ML estimates for materials that may not exist (not first-principles results)

Tc-doped Co at 850 K
functional: ML-r²SCAN
ΔG$_{seg}$ at grain boundaries: -0.24 eV